These calculated values have been blurred a little, so none is exact.

In approximate r2SCAN meta-GGA, the energy relative to the main interface site (in place of Ge, in the interior of Si0.5Ge0.5) associated with Ga in place of Ge or Si at the interface of Si0.5Ge0.5 on Si(110) (1.19×10¹⁴ per cm²) (remark: the alloy is an ordered stand-in) is 0.03 eV.
Within the approximate r2SCAN meta-GGA approximation, the energy relative to the main interface site (in place of Si, in the interior of Si0.25Ge0.75) for Al in place of Ge or Si at the interface of Ge on Si0.25Ge0.75(001) (1.59×10¹⁴ per cm²) (remark: the alloy is an ordered stand-in) takes the value 0.11 eV.
Density functional theory with approximate HSE06 hybrid DFT puts the energy relative to the main interface site (in place of As, in the interior of GaAs) for sulfur substituted for arsenic at the interface of Al0.25Ga0.75As grown on GaAs(001) (1.56×10¹⁴ cm⁻²) at about 0.1 eV.
The value we adopt for the approximate HSE06 hybrid DFT energy relative to the main interface site (in place of Si, in the first atomic layer of Si) of the Si0.75Ge0.25/Si(110) heterostructure with an interfacial Ge or Si atom replaced by Pb (1.19×10¹⁴ cm⁻²) (remark: the alloy is an ordered stand-in) is -0.04 eV.
Next is the Si0.5Ge0.5/Si(001) heterostructure with an interfacial Ge or Si atom replaced by Sn (1.69×10¹⁴ cm⁻²) (remark: the alloy is an ordered stand-in), where approximate r2SCAN meta-GGA puts the energy relative to the main interface site (in place of Si, in the first atomic layer of Si) at -0.07 eV.
The short answer is that the approximate r2SCAN meta-GGA energy relative to the main interface site (in place of Ge, in the interior of Si0.25Ge0.75) for As in place of Ge or Si at the interface of Ge on Si0.25Ge0.75(001) (1.59×10¹⁴ per cm²) (remark: the alloy is an ordered stand-in) is -0.1 eV.
We consider O as an interstitial at the interface of Si0.5Ge0.5 on Si(111) (1.95×10¹⁴ per cm²) (remark: the alloy is an ordered stand-in), for which the approximate r2SCAN meta-GGA energy relative to the main interface site (as an interstitial, in the interior of Si) is about 0.3 eV.
For the energy relative to the main interface site (in place of Al, in the interior of In0.5Al0.5As) of Zn in place of Al, Ga or In at the interface of In0.5Al0.5As on In0.5Ga0.5As(001) (1.44×10¹⁴ per cm²), approximate r2SCAN meta-GGA yields about 0.12 eV.
The energy relative to the main interface site (in place of Si, in the interior of Si0.5Ge0.5) that approximate HSE06 hybrid DFT assigns to In substituting for Ge or Si at the interface between Si0.5Ge0.5 and the Ge(001) substrate (1.55×10¹⁴ cm⁻²) (remark: the alloy is an ordered stand-in) is 0.27 eV.
What does approximate r2SCAN meta-GGA give for the energy relative to the main interface site (in place of Ge, in the first atomic layer of Ge) of GaAs on Ge(001) with Be incorporated on Ge sites at the interface (1.55×10¹⁴ cm⁻²)? 0.0 eV.
Approximate HSE06 hybrid DFT puts the energy relative to the main interface site (in place of As, in the first atomic layer of GaAs) for antimony substituted for arsenic at the interface of Al0.5Ga0.5As grown on GaAs(001) (1.56×10¹⁴ cm⁻²) at 0.09 eV.
When nitrogen substituted for arsenic at the interface of In0.25Ga0.75As grown on GaAs(001) (1.56×10¹⁴ cm⁻²) is treated with approximate HSE06 hybrid DFT, the energy relative to the main interface site (in place of As, in the first atomic layer of In0.25Ga0.75As) is -0.1 eV.
Question: For S in place of Si at the interface of GaP on Si(001) (1.69×10¹⁴ per cm²), what is the energy relative to the main interface site (in place of Si, in the second atomic layer of Si) in approximate HSE06 hybrid DFT? Answer: 0.0 eV.
Using approximate r2SCAN meta-GGA, we find that the energy relative to the main interface site (in place of N, in the interior of Al0.25Ga0.75N) for selenium substituted for nitrogen at the interface of Al0.25Ga0.75N grown on GaN(0001) (2.85×10¹⁴ cm⁻²) is about 0.3 eV.
